Machine-learning estimates, not calculations

| crystal | method | remark | result |
|---|---|---|---|
| MgSiN2(100) covered by Bi(0001) | ML-predicted r2SCAN+rVV10 | this method failed its lab check | work of separation (WoS) 0.6 J/m^2 |
| B1 NdTe(100)/orthorhombic CuTe(001) interface | ML-predicted r2SCAN+rVV10 | - | work of interfacial separation 0.8 J/m^2 |
| P6/mmm YbSi2(11-20) on Fm-3m NdSe(100) | ML-predicted r2SCAN+rVV10 | - | work of interfacial separation 1.3 J/m^2 |
| cubic BaMoO3(111)/Fe2P-type Pd2Si(11-21) interface | ML-predicted r2SCAN+rVV10 | - | work of interfacial separation 3 J/m^2 |